Estimated by a model fitted to DFT

According to ML-estimated r2SCAN+rVV10, Pm-3m FeNi3(111) on P4/mmm NbIr(101) has a work of separation of 4.58 J/m².
According to ML-estimated r2SCAN+rVV10, ScSe (100) (Fm-3m) on top of ZnTe (100) (F-43m) (remark: this method failed a lab check: work of separation) has a work of separation of 0.52 J/m².
At the ML-estimated r2SCAN+rVV10 level, La (100) (Fm-3m) on top of MgAg (110) (Pm-3m) shows a work of separation of 1.76 J/m².
At the ML-estimated r2SCAN+rVV10 level, V3Sn (110) (Pm-3n) on top of CoAl (110) (Pm-3m) shows a work of separation of 4.64 J/m².
According to ML-estimated r2SCAN+rVV10, LaMg2 (100) (Fd-3m) on top of TiGe2 (010) (Fddd) has a work of separation of 2.24 J/m².
According to ML-estimated r2SCAN+rVV10, P4/mmm FePt(100) on P63/mmc MoTe2(0001) (remark: this method failed a lab check: work of separation) has a work of separation of 1.27 J/m².
According to ML-estimated r2SCAN+rVV10, Zr3AlN (021) (Cmcm) on top of SrO (100) (Fm-3m) (remark: this method failed a lab check: work of separation) has a work of separation of 1.17 J/m².
At the ML-estimated r2SCAN+rVV10 level, W2C (010) (Pbcn) on top of CdBr2 (0001) (P6_3mc) (remark: this method failed a lab check: work of separation) shows a work of separation of 1.06 J/m².
At the ML-estimated r2SCAN+rVV10 level, B6O (10-11) (R-3m) on top of MgTe (10-10) (P6_3mc) shows a work of separation of 1.6 J/m².
At the ML-estimated r2SCAN+rVV10 level, Fm-3m Pt(110) on R-3m As(0001) shows a work of separation of 2.31 J/m².
At the ML-estimated r2SCAN+rVV10 level, Nb6C5 (021) (C2/m) on top of Na (100) (Im-3m) shows a work of separation of 1.3 J/m².
According to ML-estimated r2SCAN+rVV10, Os (10-10) (P6_3/mmc) on top of YB4 (100) (P4/mbm) has a work of separation of 3.29 J/m².
At the ML-estimated r2SCAN+rVV10 level, Li2S (110) (Fm-3m) on top of Ag2ZnSnS4 (001) (I-42m) shows a work of separation of 0.6 J/m².
According to ML-estimated r2SCAN+rVV10, NbGe2 (10-10) (P6_222) on top of ZnGa2O4 (110) (Fd-3m) (remark: this method failed a lab check: work of separation) has a work of separation of 1.71 J/m².
At the ML-estimated r2SCAN+rVV10 level, Pd4Se (110) (P-42_1c) on top of Ta2GaC (0001) (P6_3/mmc) shows a work of separation of 5.06 J/m².
At the ML-estimated r2SCAN+rVV10 level, I4/mcm W5Si3(110) on Fd-3m LaPt2(110) shows a work of separation of 3.38 J/m².
According to ML-estimated r2SCAN+rVV10, the K (110)/Si-terminated Ti3SiC2 (0001) interface (remark: this method has passed no lab check, and failed one on pairs that react) has a work of separation of 1.24 J/m².
At the ML-estimated r2SCAN+rVV10 level, GeAsSe (001) (Pnna) on top of AgYTe2 (001) (P-42_1m) shows a work of separation of 0.31 J/m².
At the ML-estimated r2SCAN+rVV10 level, Nb4AlC3 (0001) (P6_3/mmc) on top of Ba4Sb2O (001) (I4/mmm) (remark: this method failed a lab check: work of separation) shows a work of separation of 1.37 J/m².
At the ML-estimated r2SCAN+rVV10 level, Fm-3m Rh(111) on R-3m KSmS2(0001) (remark: this method failed a lab check: work of separation) shows a work of separation of 0.42 J/m².
According to ML-estimated r2SCAN+rVV10, TlBr (110) (Pm-3m) on top of ZnAl2O4 (110) (Fd-3m) has a work of separation of 0.66 J/m².
At the ML-estimated r2SCAN+rVV10 level, Nb3B4 (001) (Immm) on top of Na3OCl (100) (Pm-3m) (remark: this method failed a lab check: work of separation) shows a work of separation of 2.12 J/m².
According to ML-estimated r2SCAN+rVV10, Ba2ZrS4 (001) (I4/mmm) on top of Bi12SiO20 (100) (I23) has a work of separation of 0.73 J/m².
According to ML-estimated r2SCAN+rVV10, Cu (111) (Fm-3m) on top of Ti3O (0001) (P-31c) has a work of separation of 4.06 J/m².